Values estimated by a neural network (not simulated directly)

ML-HSE06 + spin-orbit coupling run on interface of Ga0.375In0.625As with In0.1875Al0.3125Ga0.5Sb, pseudomorphic on InAs0.1875P0.8125(110) finished: estimated second layer's gap = 0.69 eV
ML-HSE06 + spin-orbit coupling run on interface of Ga0.6875In0.3125As with Al0.9375Ga0.0625As0.75P0.25, pseudomorphic on GaAs(001) finished: estimated second layer's gap = 1.94 eV
ML-HSE06 + spin-orbit coupling run on interface of Ga0.25Al0.75As with Ga0.875Al0.125As, pseudomorphic on Si(001) finished: estimated second layer's gap = 1.26 eV
ML-HSE06 + spin-orbit coupling run on In0.5625Ga0.4375As0.75Sb0.25/In0.6875Al0.3125As on GaAs0.25Sb0.75(001) finished: estimated second layer's gap = 0.92 eV